Estimated by a model fitted to DFT

the rhodium(001)–B-terminated aluminium diboride-type titanium diboride (0001) interface was studied in estimated r2SCAN+rVV10 (remark: this method has passed no lab check, and failed one on pairs that react), where its work of separation W_sep equals 5.77 J/m².
Pbam Ru5Si3(010) on Im-3m V(110) was studied in estimated r2SCAN+rVV10, where its work of separation W_sep equals 5.24 J/m².
monoclinic Pt3Si(11-1)/hexagonal Ti2AlN(0001) was studied in estimated r2SCAN+rVV10, where its work of separation W_sep equals 5.32 J/m².
monoclinic niobium diantimonide (10-1)/tetragonal tin monoxide (001) was studied in estimated r2SCAN+rVV10 (remark: this method failed a lab check: work of separation), where its work of separation W_sep equals 0.6 J/m².
Within estimated r2SCAN+rVV10, hexagonal dysprosium(10-11)/orthorhombic zirconium disilicide (021) is found to have a work of separation W_sep of 2.83 J/m².
orthorhombic niobium monoboride (010)/orthorhombic K2PtS2(011) was studied in estimated r2SCAN+rVV10 (remark: this method failed a lab check: work of separation), where its work of separation W_sep equals 1.29 J/m².
cubic ScPd3(110)/tetragonal Zr3Te(100) was studied in estimated r2SCAN+rVV10, where its work of separation W_sep equals 3.63 J/m².
Within estimated r2SCAN+rVV10, hexagonal YCo5(10-10)/monoclinic lanthanum oxyorthosilicate (10-1) (remark: this method failed a lab check: work of separation) is found to have a work of separation W_sep of 1.29 J/m².